Learned estimates of DFT results for real and hypothetical materials (not first-principles results):

| crystal | symmetry | theory | remark | result |
|---|---|---|---|---|
| HfBi | P213 | ML-r²SCAN | - | room-temperature resistivity 24.7 uOhm cm |
| aluminium monosulfide | I4/mmm | ML-r2SCAN+rVV10 | - | estimated bandgap 0.00 eV |
| UTc2 | P63/mmc | ML-r²SCAN | without LO-TO splitting | top zone-centre optical mode 269 1/cm |
| AuIn6Ir2 | P-62m | ML-r²SCAN | - | plasma frequency 5.00 eV |